ML-estimated band gap of CsDyCdS3 (space group Cmcm) at 300 K: 3.23 eV
ML-estimated band gap of Al6Mg6BaSe16 at 300 K: 3.40 eV
ML-estimated band gap of Lu0.3Sc0.7F3 at 300 K: 8.67 eV
ML-estimated band gap of Nd1.21In0.79O3 at 300 K: 3.55 eV